A fitted model's guesses for possibly hypothetical materials (not calculations):

cubic BaS (100) on top of cubic GaAs (100), coincidence cell 2; ML-r2SCAN+rVV10 with HSE06 band edges; VBM of BaS relative to GaAs -1.9 eV
trigonal GeO<sub>2</sub> (10-10) on top of tetragonal Ba<sub>3</sub>SiO<sub>5</sub> (001); ML-r2SCAN+rVV10 with HSE06 band edges; VBM of GeO<sub>2</sub> relative to Ba<sub>3</sub>SiO<sub>5</sub> -3.5 eV
rock-salt MgO (100) on top of hexagonal CdSe (11-20), coincidence cell 2; ML-r2SCAN+rVV10 with HSE06 band edges; VBM of MgO relative to CdSe -0.8 eV
rhombohedral CaPtF<sub>6</sub> (01-12) on top of trigonal SiO<sub>2</sub> (01-11); ML-r2SCAN+rVV10 with HSE06 band edges; VBM of CaPtF<sub>6</sub> relative to SiO<sub>2</sub> 0.2 eV
tetragonal CdZnTe<sub>2</sub> (100) [zincblende (110)] on top of tetragonal CuInS<sub>2</sub> (101); ML-r2SCAN+rVV10 with HSE06 band edges; VBM of CdZnTe<sub>2</sub> relative to CuInS<sub>2</sub> 0.2 eV
rock-salt TbN (100) on top of hexagonal InN (10-10); ML-r2SCAN+rVV10 with HSE06 band edges (remark: 4f levels left out); VBM of TbN relative to InN 0.9 eV
hexagonal Li<sub>3</sub>As (0001) on top of hexagonal ZnO (11-20); ML-r2SCAN+rVV10 with HSE06 band edges; VBM of Li<sub>3</sub>As relative to ZnO 2.3 eV
monoclinic Y<sub>2</sub>Si<sub>2</sub>O<sub>7</sub> (010) on top of cubic PbS (100); ML-r2SCAN+rVV10 with HSE06 band edges; VBM of Y<sub>2</sub>Si<sub>2</sub>O<sub>7</sub> relative to PbS -3.1 eV
cubic SrZrO<sub>3</sub> (110) on top of orthorhombic GeS (001); ML-r2SCAN+rVV10 with HSE06 band edges; VBM of SrZrO<sub>3</sub> relative to GeS -2.5 eV
trirutile MgTa<sub>2</sub>O<sub>6</sub> (101) on top of tetragonal BaS<sub>3</sub> (001); ML-r2SCAN+rVV10 with HSE06 band edges; VBM of MgTa<sub>2</sub>O<sub>6</sub> relative to BaS<sub>3</sub> -1.8 eV
antifluorite Na<sub>2</sub>Te (111) on top of trigonal SiO<sub>2</sub> (10-10); ML-r2SCAN+rVV10 with HSE06 band edges; VBM of Na<sub>2</sub>Te relative to SiO<sub>2</sub> 3.8 eV
orthorhombic YF<sub>3</sub> (010) on top of CuTlS<sub>2</sub> (101) [I-42d]; ML-r2SCAN+rVV10 with HSE06 band edges; VBM of YF<sub>3</sub> relative to CuTlS<sub>2</sub> -5.4 eV
hexagonal MoS<sub>2</sub> (0001) on top of monoclinic Sc<sub>2</sub>Si<sub>2</sub>O<sub>7</sub> (010); ML-r2SCAN+rVV10 with HSE06 band edges; VBM of MoS<sub>2</sub> relative to Sc<sub>2</sub>Si<sub>2</sub>O<sub>7</sub> 1.4 eV
Fm-3m KBr(100) on Cc Ga2S3(010); ML-r2SCAN+rVV10 with HSE06 band edges; VBM of KBr relative to Ga<sub>2</sub>S<sub>3</sub> -1.4 eV
rhombohedral Al<sub>6</sub>Ge<sub>5</sub> (10-11) on top of hexagonal Na<sub>3</sub>As (10-10); ML-r2SCAN+rVV10 with HSE06 band edges; VBM of Al<sub>6</sub>Ge<sub>5</sub> relative to Na<sub>3</sub>As 0.7 eV
R-3m SnSb2Te4(0001) on R-3c Ga2O3(0001); ML-r2SCAN+rVV10 with HSE06 band edges; VBM of SnSb<sub>2</sub>Te<sub>4</sub> relative to Ga<sub>2</sub>O<sub>3</sub> 2.3 eV
tetragonal NaMgAs (001) on top of cubic LiBr (110); ML-r2SCAN+rVV10 with HSE06 band edges; VBM of NaMgAs relative to LiBr 3.1 eV
tetragonal CaO<sub>2</sub> (001) on top of orthorhombic GeSe (001); ML-r2SCAN+rVV10 with HSE06 band edges; VBM of CaO<sub>2</sub> relative to GeSe -1.4 eV
cubic GaN (110) on top of monoclinic HfZrO<sub>4</sub> (001) [ferroelectric hafnia (100)]; ML-r2SCAN+rVV10 with HSE06 band edges; VBM of GaN relative to HfZrO<sub>4</sub> 1.5 eV
cubic CuBr (110) on top of monoclinic ZrO<sub>2</sub> (111); ML-r2SCAN+rVV10 with HSE06 band edges; VBM of CuBr relative to ZrO<sub>2</sub> 2.6 eV
Fm-3m MgO(100) on C2/c BiO2(11-1); ML-r2SCAN+rVV10 with HSE06 band edges; VBM of MgO relative to BiO<sub>2</sub> 0.6 eV
Pnma CaMnO3(001) on P4mm BaTiO3(110); ML-r2SCAN+rVV10 with HSE06 band edges; VBM of CaMnO<sub>3</sub> relative to BaTiO<sub>3</sub> -0.2 eV
hexagonal LaSeF (10-10) on top of orthorhombic BaAu<sub>2</sub>P<sub>4</sub> (001); ML-r2SCAN+rVV10 with HSE06 band edges; VBM of LaSeF relative to BaAu<sub>2</sub>P<sub>4</sub> -1.0 eV
rhombohedral LaAlO<sub>3</sub> (0001) on top of rhombohedral Sb<sub>2</sub>TeSe<sub>2</sub> (0001); ML-r2SCAN+rVV10 with HSE06 band edges; VBM of LaAlO<sub>3</sub> relative to Sb<sub>2</sub>TeSe<sub>2</sub> -2.3 eV
tetragonal NaMgAs (101) on top of cubic GaAs (111)B; ML-r2SCAN+rVV10 with HSE06 band edges; VBM of NaMgAs relative to GaAs -0.6 eV
P-421m BaS3(100) on Fm-3m SnTe(110); ML-r2SCAN+rVV10 with HSE06 band edges; VBM of BaS<sub>3</sub> relative to SnTe -1.8 eV
orthorhombic CaSO<sub>4</sub> (010) on top of cubic BeS (110); ML-r2SCAN+rVV10 with HSE06 band edges; VBM of CaSO<sub>4</sub> relative to BeS -2.4 eV
X<sub>1</sub>-La<sub>2</sub>SiO<sub>5</sub> (10-1) on top of rhombohedral Al<sub>2</sub>O<sub>3</sub> (0001); ML-r2SCAN+rVV10 with HSE06 band edges; VBM of La<sub>2</sub>SiO<sub>5</sub> relative to Al<sub>2</sub>O<sub>3</sub> 0.4 eV
rhombohedral YOF (0001) on top of cubic Si (100); ML-r2SCAN+rVV10 with HSE06 band edges; VBM of YOF relative to Si -3.6 eV
rock-salt NaH (100) on top of rhombohedral ZnSnF<sub>6</sub> (01-12); ML-r2SCAN+rVV10 with HSE06 band edges; VBM of NaH relative to ZnSnF<sub>6</sub> 5.7 eV
C2221 BaNb2O6(001) on I41/a CaWO4(101), fit 2; ML-r2SCAN+rVV10 with HSE06 band edges; VBM of BaNb<sub>2</sub>O<sub>6</sub> relative to CaWO<sub>4</sub> 0.2 eV
Pbca ZnAs(010) on F-43m AlAs(110); ML-r2SCAN+rVV10 with HSE06 band edges; VBM of ZnAs relative to AlAs 0.6 eV